Machine-learning estimates, not calculations

With ML-predicted HSE06, we obtain for the nearest-neighbour configuration of an extra Na atom between lattice sites and P on the Si sublattice in β-Si3N4 a binding energy at E_F = the conduction band's bottom of 1.11 eV.
With ML-HSE06, we obtain for the Cl_N-Ga_Al complex in wurtzite AlN a binding energy (positive if they attract) (Cl_N(0) + Ga_Al(0) → Cl_N–Ga_Al(0)) of 0.67 eV.
Calculations on Nb on In's site next to Sn on Ga's site in InGaZnO4 [P2/m] (an ordered alloy) with ML-HSE06 yield a binding energy at E_F = the valence band's top of -0.48 eV.
With surrogate HSE06, we obtain for the V_Zr-Na_i pair in HfZrO4 [Pc] (an ordered alloy) a binding energy when E_F lies at the conduction band's bottom of 2.21 eV.
With estimated HSE06, we obtain for Ti on Be's site next to interstitial vanadium (V, which isn't a vacancy) in wurtzite BeO [P63mc] a binding energy (positive if they attract) (Ti_Be(-2) + vanadium_i(-1) → Ti_Be–vanadium_i(-3)) of 2.01 eV.
With surrogate HSE06, we obtain for an O_Ga substitution next to an O_i interstitial in β-Ga2O3 a binding energy (positive if they attract) (O_Ga(-1) + O_i(0) → O_Ga–O_i(-1)) of 2.57 eV.
Calculations on substitutional Y on the Zn site and Ag substituting for Zn side by side in wurtzite ZnO [P63mc] with ML-estimated HSE06 yield a binding energy with pair and constituents neutral of 1.95 eV.
With ML-predicted HSE06, we obtain for a nearest-neighbor pair of substitutional Sn on the Si sublattice and substitutional Bi on the C sublattice in 4H-SiC a E_B (neutral) of -0.13 eV.